Approximate values from a learned model for possibly hypothetical materials (not simulated directly)

Crystal, Symmetry, Method, Largest local moment [Bohr magnetons]
LaReO₂ (lanthanum rhenium oxide), P2₁/m, ML-r²SCAN, 0.238
YV₁₁N₆ (yttrium vanadium nitride), Cm, ML-r²SCAN, 0.50